# A fitted model's guesses (not calculations)

ML-r2SCAN+U predicts that Ba9ScCo3Bi2O18 in C2, no. 5 has a hole mass of 9.2 m_e.

ML-DFT-r2SCAN gives TlB3SeO7 in P21/c, no. 14 a hole mass of 5.8 m_e.

ML-HSE06 with spin-orbit coupling where it matters, averaged at 300 K, over all directions predicts that AgAl3P2Se2 in P-4m2, no. 115 has a mean hole mass in HSE06 of 1.00 mₑ.

ML-r2SCAN+rVV10 predicts that C24H16HgMn2N4S6Zn2 in P-1 has a hole mass of 18.4 m_e.

ML-r2SCAN+rVV10 predicts that C13H15Cu3O2 in P21/m, no. 11 has a hole mass of 4.6 m_e.

ML-DFT-r2SCAN predicts that Na2MgSb6O17 in P-1, no. 2 has a hole mass of 7.0 m_e.

ML-DFT-r2SCAN gives BaCa2F6 in I4/mmm, no. 139 a hole mass of 3.8 m_e.

ML-r2SCAN+rVV10 predicts that MgMn3Te4 in P-43m has a hole mass of 1.51 m_e.

ML-r2SCAN+rVV10 gives Rb2SiCl6 in Fm-3m a hole mass of 2.16 m_e.

ML-DFT-r2SCAN gives Ba2Ca2Sn3Ge3O13 in P-1, no. 2 a hole mass of 1.50 m_e.

ML-r2SCAN+U predicts that LiAgGeO2 in I-4, no. 82 has a hole mass of 0.92 m_e.

ML-DFT-r2SCAN gives K2PaF7 in C2/c, no. 15 a hole mass of 16.4 m_e.

ML-DFT-r2SCAN predicts that NaLiSrSiO4 in I-4, no. 82 has a hole mass of 4.8 m_e.

ML-r2SCAN+U predicts that CuFeO2F in P4/nmm, no. 129 has a hole mass of 2.36 m_e.

ML-r2SCAN+rVV10 predicts that Cs2K2As4PN in P312, no. 149 has a hole mass of 1.27 m_e.

ML-DFT-r2SCAN predicts that Li3SrCuN2 in Imma has a hole mass of 1.20 m_e.

ML-DFT-r2SCAN gives BeSeO4 in Pmn21, no. 31 a hole mass of 3.7 m_e.

ML-DFT-r2SCAN gives CsSc3F10 in Pmma, no. 51 a hole mass of 9.6 m_e.

ML-r2SCAN+rVV10 gives HfMgSb6Te12 in Pbca, no. 61 a hole mass of 0.69 m_e.

ML-DFT-r2SCAN predicts that LuTiO3Cl in C2/m has a hole mass of 3.6 m_e.

ML-r2SCAN+rVV10 gives LuPoI in Pmmn a hole mass of 0.37 m_e.

ML-r2SCAN+rVV10 gives ordered Ba0.75Sr0.25S in P4/mmm, no. 123 a hole mass of 0.92 m_e.

ML-DFT-r2SCAN gives Ra2SmOsO6 in Fm-3m, no. 225 a hole mass of 2.27 m_e.

ML-r2SCAN+rVV10 predicts that K2Na4Ce3Ag6Te12 in P4122 has a hole mass of 1.19 m_e.

ML-r2SCAN+U predicts that Ca3CSb2O9 in P3, no. 143 has a hole mass of 5.2 m_e.

ML-DFT-r2SCAN predicts that AgHg(OCN)3 in Pnma, no. 62 has a hole mass of 6.3 m_e.

ML-r2SCAN+rVV10 predicts that CdAl4As4S in Cm, no. 8 has a hole mass of 0.66 m_e.

ML-r2SCAN+U gives Cs2PuI5Cl in Cm, no. 8 a hole mass of 1.72 m_e.

ML-DFT-r2SCAN predicts that CaBiO2Cl in Cm, no. 8 has a hole mass of 3.05 m_e.

an ML model of a calculation of effective masses (r2SCAN on HSE06's structure, without spin-orbit coupling) predicts that PON in P3112, no. 151 has a mean hole mass of 2.49 mₑ.

ML-DFT-r2SCAN gives PrGaO3 in Pnma a hole mass of 2.46 m_e.

ML-r2SCAN+U+rVV10 gives PuNpVCdCl10 in P21/m, no. 11 a hole mass of 13.8 m_e.